Estimated by a model fitted to DFT

surrogate r2SCAN+rVV10 gives SnO<sub>2</sub> (110) with a SiGe (110) overlayer a separation work of 2.23 J/m2.
surrogate r2SCAN+rVV10 gives Pm-3m ThTe(111) on P63/mmc ZrNi3(0001) a separation work of 3.52 J/m2.